Values estimated by a neural network (not simulated directly):

compound	symmetry	system	functional	remark	result
BiNbO4	Pnna	Mo on Nb's site, in the growth that favours it most	ML-r²SCAN with HSE06 band edges	further charges may be stable	formation energy with Fermi level in mid gap -1.15 eV
amorphous Si0.71Mg0.24Ba0.05OxNy (N/(N+O) = 0.73)	-	-	ML-r²SCAN with HSE06's shift	a learned potential made the glass; this method failed a lab check	predicted Tauc gap 4.61 eV
Bi16FeSn15O56	#2	at 300 K	ML-r²SCAN	-	isotopically pure lattice thermal conductivity 2.13 W/(m K)
zirconium (0001)/1L tungsten diselenide contact	-	-	ML-r²SCAN+rVV10	-	unrelaxed work of separation 1.81 J/m²
BiYS3	#62	point defect F_S	ML-r²SCAN with HSE06 band edges	further charges may be stable	transition level above valence band (0/-1) 2.05 eV
Ba4SrRuS2O13	R-3c	(01-12) surface	ML-r²SCAN	-	surface energy 0.68 J/m2
Mg14MnYO16	#47	-	ML-r²SCAN+U and HSE06	-	electronic permittivity 3.25
GeS2	#180	-	ML-r²SCAN and r²SCAN+rVV10	-	static dielectric constant 7.1
amorphous La42Ti33P25 oxide	-	-	ML-r²SCAN	a learned potential made the glass	static dielectric constant 18.2
amorphous Ge20Si21Te59	-	-	ML-r²SCAN+rVV10	a learned potential made the glass	density 4.74 g/cm³
hexagonal indium nitride (11-20)/cubic indium antimonide (110) junction	-	-	ML-r²SCAN+rVV10 with HSE06 band edges	-	valence offset (film less substrate) -1.17 eV
C9H6CrO3	#11	C_O + O_C antisite pair, charge: 0	ML-r²SCAN+rVV10	-	energy to exchange two nearby atoms 2.57 eV
SrTiSiO5	#15	-	ML-r²SCAN	without LO-TO splitting	highest zone-center phonon frequency 984 cm-1
Ca4Zn3Ga	#166	point defect V_Ga^×, Ga-rich	ML-r²SCAN	-	formation energy 1.17 eV
ZnTePb2Se2	#166	(10-11) slab	ML-r²SCAN+rVV10	-	ionization energy 4.83 eV
β-Al0.75In0.5Ga0.75O3/β-(In0.125Ga0.875)2O3 interface on β-Al1.25Ga0.75O3(001)	-	-	an ML model of a dielectric-dependent hybrid+SOC	this method failed a lab check	hole barrier from the first layer into the second 0.13 eV
BaSr2Ta3As6Ru3	#1	-	ML-r²SCAN	-	formation energy -0.81 eV/atom
Cs2Ca2Y2BiSb3	#63	(011) slab	ML-RPBE	-	adsorption energy of H by RPBE 0.01 eV
cubic Co2MnSi (110) on top of tetragonal copper aluminum disulfide (101)	-	-	ML-r²SCAN+rVV10	this method failed a lab check	work of separation 1.55 J/m²
ordered NaIn0.5Al0.5Te2	#82	-	ML-r²SCAN	-	electronic permittivity by r2SCAN 5.54
Y6TeO12	#148	(0001) slab	ML-r²SCAN	-	ionization energy 6.32 eV
MnFe3Al2	Cmmm	(010) surface	ML-RPBE	-	adsorption energy of C by RPBE 1.34 eV
Co4Si4Pt6Rh7	Pmm2	-	ML-r²SCAN	-	plasma frequency 3.37 eV
Ti2CCl2/1L WSSe (S side down) contact	-	-	ML-r²SCAN+rVV10 with HSE06 band edges	this method failed a lab check	electron barrier 0.72 eV